Rough figures, taken from calculations and perturbed at random

{"formula": "bulk 2H-WS2", "case": "Al interstitial, q = +1", "xc": "approximate r2SCAN", "remark": "r2SCAN's barrier changed by -0.12 eV from the smaller supercell to the larger, so it may not be converged in the cell's size", "migration barrier (within the (0 0 1) plane) [eV]": 2.11}
{"formula": "α-quartz SiO2", "case": "1NN complex of C on the Si sublattice with substitutional F on the O site", "xc": "approximate HSE06", "binding energy of the complex formed via C_Si(0) + F_O(+1) → C_Si–F_O(+1) [eV]": 1.64}
{"formula": "m-HfO2", "case": "nearest-neighbor pair of W on the Hf site and Mg replacing a Hf atom", "xc": "approximate HSE06", "binding energy of the pair in charge state 0 [eV]": 1.01}
{"formula": "quartz-type GeO2", "case": "complex of substitutional aluminum on the germanium sublattice and yttrium on the germanium site", "xc": "approximate HSE06", "remark": "Al_Ge–Y_Ge can rearrange into a lower defect; Y_Ge can rearrange into a lower defect", "pair binding energy for a Fermi level at mid-gap [eV]": -0.67}
{"formula": "YF3", "case": "mobile interstitial Mo with charge +2, orthorhombic, unpaired electrons: 2", "xc": "approximate r2SCAN", "migration barrier (along [0 1 0]) [eV]": 2.08}
{"formula": "wurtzite AlN", "case": "complex of the B-on-Al substitution and the Y-on-Al substitution at nearest-neighbour separation", "xc": "approximate HSE06", "binding energy of the -1 complex [eV]": 0.64}
{"formula": "zinc-blende GaAs", "case": "Mg_Ga-Zn_Ga pair", "xc": "approximate HSE06", "remark": "Mg_Ga–Zn_Ga(-1) may not be converged", "fixed-charge binding energy (q = -1) [eV]": -0.07}
{"formula": "bixbyite Y2O3", "case": "Ge on Y's site next to Ge on Y's site", "xc": "approximate HSE06", "ε(0/-2) referenced to the valence band edge [eV]": 3.86}